Output of a DFT surrogate (not first-principles results)

| crystal | symmetry | system | method | energy to exchange two nearby atoms [eV] |
|---|---|---|---|---|
| nickel gold telluride NiAuTe | No. 8 | paired Te-on-Au and Au-on-Te antisites, charge: 0 | ML-r2SCAN | 1.25 |
| BaIr2In9 | P6/mmm | Ir and Ba on each other's sites, charge: 0 | ML-r2SCAN | 4.27 |
| monoclinic RbLuGeS₃ | P2₁/m | (Rb_S + S_Rb) defect complex, charge: 0 | ML-r2SCAN | 4.47 |
| hexagonal CoOs₆Ge₆ | P6/mmm | (Os_Co + Co_Os) defect complex, charge: 0 | ML-r2SCAN | 0.30 |